According to ML-r²SCAN shifted to the HSE06 gap, orthorhombic O8SbTlV2 (No. 62) has a static electronic birefringence of 0.053.